Estimates for ideal, clean interfaces

## HoRh(110) grown on Zr2Si(001)
estimated r²SCAN+rVV10 results
separation work: 3.24 J/m2

## YPt3(110) grown on CaO(100)
estimated r²SCAN+rVV10 results
remark: this method failed a lab check: work of separation
separation work: 1.43 J/m2

## ZrTe2(0001) grown on Cr3Si(111)
estimated r²SCAN+rVV10 results
separation work: 1.54 J/m2

## Nb4N5(001) grown on RhSi(100)
estimated r²SCAN+rVV10 results
separation work: 2.07 J/m2

## NbGa3(101) grown on Cu3Au(100)
estimated r²SCAN+rVV10 results
separation work: 3.16 J/m2

## P63/mmc Co(0001) on P63/m Si3N4(10-10)
estimated r²SCAN+rVV10 results
remark: this method failed a lab check: work of separation
separation work: 2.41 J/m2

## PdGe(111) grown on RbSmO2(10-11)
estimated r²SCAN+rVV10 results
remark: this method failed a lab check: work of separation
separation work: 0.98 J/m2

## Cr(111) grown on Rb2O(111)
estimated r²SCAN+rVV10 results
remark: this method failed a lab check: work of separation
separation work: 0.43 J/m2